Estimates for ideal, clean interfaces

Formula	Method	Remark	Result
tetragonal Ta$_5$Ge$_3$(110)/CsCl-type TbZn(100) interface	ML-estimated r²SCAN+rVV10	-	work of separation per unit area 3.55 J/m2
I4/mmm TiAl3(101) on P213 OsSi(100)	ML-estimated r²SCAN+rVV10	this method failed a lab check: work of separation	work of separation per unit area 4.31 J/m2
NiAl(110) on MoSi-ended Mo3Si(001) (A15 structure)	ML-estimated r²SCAN+rVV10	this method has passed no lab check, and failed one on pairs that react	interface separation energy 3.52 J/m2
tetragonal TiAl$_3$(101)/cubic Rb$_2$O(100) interface	ML-estimated r²SCAN+rVV10	this method failed a lab check: work of separation	work of separation per unit area 0.54 J/m2
cubic Ca(100)/monoclinic ZrS$_3$(001) interface	ML-estimated r²SCAN+rVV10	this method failed a lab check: work of separation	work of separation per unit area 2.24 J/m2
P6/mmm NbAu2(10-10) on P-1 In4Sn3O12(001)	ML-estimated r²SCAN+rVV10	this method failed a lab check: work of separation	work of separation per unit area 3.74 J/m2
Pm-3m NdCd(110) on I-42d AgInSe2(101)	ML-estimated r²SCAN+rVV10	this method failed a lab check: work of separation	work of separation per unit area 1.62 J/m2
film of Sr(111) on Pb-terminated PbTiO$_3$(100)	ML-estimated r²SCAN+rVV10	this method failed a lab check: a work of adhesion's change between two substrates	interface separation energy 1.02 J/m2
orthorhombic Fe$_3$C(010)/tetragonal AgInS$_2$(101) interface	ML-estimated r²SCAN+rVV10	this method failed a lab check: work of separation	work of separation per unit area 2.48 J/m2
hexagonal HfB$_2$(0001)/CsCl-type ThTe(110) interface	ML-estimated r²SCAN+rVV10	-	work of separation per unit area 3.27 J/m2
hexagonal TiB$_2$(0001)/orthorhombic Rb$_2$PtS$_2$(011) interface	ML-estimated r²SCAN+rVV10	this method failed a lab check: work of separation	work of separation per unit area 0.7 J/m2
P63/mmc Os(0001) on Ibam Ba2ZnSb2(010)	ML-estimated r²SCAN+rVV10	this method failed a lab check: work of separation	work of separation per unit area 1.83 J/m2
Fm-3m ThSe(100) on Fddd TiSi2(111)	ML-estimated r²SCAN+rVV10	-	work of separation per unit area 1.86 J/m2
P6/mmm BaAg5(0001) on Cmcm Hf3AlN(001)	ML-estimated r²SCAN+rVV10	-	work of separation per unit area 2.34 J/m2
Fm-3m ScS(100) on P63/mmc GaS(0001)	ML-estimated r²SCAN+rVV10	this method failed a lab check: work of separation	work of separation per unit area 0.41 J/m2
WC-type MoP(10$\bar{1}$1)/orthorhombic BaCeO$_3$(001) interface	ML-estimated r²SCAN+rVV10	this method failed a lab check: work of separation	work of separation per unit area 1.88 J/m2
cubic CsPbCl$_3$(100)/cubic CeO$_2$(110) interface	ML-estimated r²SCAN+rVV10	-	work of separation per unit area 0.81 J/m2
Heusler Co$_2$FeSi(110)/orthorhombic InPO$_4$(112) interface	ML-estimated r²SCAN+rVV10	this method failed a lab check: work of separation	work of separation per unit area 1.35 J/m2
tetragonal Mo$_2$B(001)/orthorhombic BaZnOS(010) interface	ML-estimated r²SCAN+rVV10	this method failed a lab check: work of separation	work of separation per unit area 1.49 J/m2
tetragonal Nb$_4$O$_5$(201)/tetragonal Sn(100) interface	ML-estimated r²SCAN+rVV10	-	work of separation per unit area 1.32 J/m2
tetragonal CuAl$_2$(110)/1T-PtTe$_2$(0001) interface	ML-estimated r²SCAN+rVV10	-	work of separation per unit area 0.91 J/m2
Pt3Sn(111) on BeAl2O4(101) (olivine structure)	ML-estimated r²SCAN+rVV10	this method failed a lab check: a work of adhesion's change between two substrates	interface separation energy 1.31 J/m2
cubic ZrMo$_2$(111)/fcc Pd(100) interface	ML-estimated r²SCAN+rVV10	-	work of separation per unit area 5.25 J/m2
rhombohedral Ni$_3$Se$_2$(01$\bar{1}$2)/monoclinic Cu$_2$SiS$_3$(010) interface	ML-estimated r²SCAN+rVV10	this method failed a lab check: work of separation	work of separation per unit area 0.28 J/m2
tetragonal AgLaOS(001)/tetragonal Bi$_2$OS$_2$(001) interface	ML-estimated r²SCAN+rVV10	-	work of separation per unit area 1.1 J/m2
cubic Fe(110)/orthorhombic Ag$_2$BaSnS$_4$(100) interface	ML-estimated r²SCAN+rVV10	this method failed a lab check: work of separation	work of separation per unit area 2.03 J/m2
orthorhombic YGe(001)/hexagonal Ti$_2$InN(0001) interface	ML-estimated r²SCAN+rVV10	-	work of separation per unit area 2.92 J/m2
Ibam Ba2ZnAs2(010) on R-3m KLaTe2(10-14)	ML-estimated r²SCAN+rVV10	-	work of separation per unit area 0.71 J/m2
Immm Nb3B4(001) on Fd-3m Bi2Ru2O7(100)	ML-estimated r²SCAN+rVV10	-	work of separation per unit area 4.2 J/m2
perovskite Ti$_3$AlC(110)/monoclinic Ga$_2$O$_3$(100) interface	ML-estimated r²SCAN+rVV10	this method failed a lab check: work of separation	work of separation per unit area 2.57 J/m2
C2/m Ta2Te3(20-1) on P-3m1 CaMg2As2(10-11)	ML-estimated r²SCAN+rVV10	this method failed a lab check: work of separation	work of separation per unit area 0.43 J/m2
Pmn21 AgCd2GaS4(100) on Fm-3m Na2Se(110)	ML-estimated r²SCAN+rVV10	-	work of separation per unit area 0.58 J/m2